Surrogate-model predictions

Pm-3m FeRh(100) on R-3c LaAlO3(10-14) | surrogate r2SCAN+rVV10 (remark: this method failed a lab check: work of separation) | separation work 1.7 J/m²
orthorhombic BaPd (010) on an orthorhombic FeSe2 (001) substrate | surrogate r2SCAN+rVV10 (remark: this method failed a lab check: work of separation) | separation work 1.3 J/m²
La(111) on Mo2B(101) (CuAl2 structure) | surrogate r2SCAN+rVV10 (remark: this method has passed no lab check, and failed one on pairs that react) | ideal work of separation (W_sep) 3.2 J/m²
rock-salt HgPo (110) on a P-AuBr (001) substrate | surrogate r2SCAN+rVV10 (remark: this method failed a lab check: work of separation) | separation work 0.3 J/m²